ML-r2SCAN gives Ag$_{7}$Pt$_{5}$ (P$\bar{3}$m1, #164) a σ$_{abs}$/V for a small spherical nanoparticle in water at λ = 400–700 nm of 23 μm²/μm³.
ML-r2SCAN gives the (111) surface of CaP2O6 (C2/c) a height of occupied surface states above the valence-band maximum (VBM) of 1.0 eV.